Approximate values from a learned model

When a film of Hf3Si2(100) on BaWO4(001) is calculated with ML-r2SCAN+rVV10 (remark: this method failed a lab check), the work of separation is 1.65 J/m2.

We ran ML-r2SCAN+rVV10 on a film of GaSb(110) on PrOBr(001) (remark: this method failed a lab check) and found that its work of separation is 0.18 J/m2.

When a film of HfIr3(111) on SiS2(100) is calculated with ML-r2SCAN+rVV10 (remark: this method failed a lab check), the work of separation is 1.57 J/m2.

We ran ML-r2SCAN+rVV10 on Pnnm InS(010) on Fm-3m Cu(110), fit 3 (remark: this method failed a lab check) and found that its work of separation is 1.76 J/m2.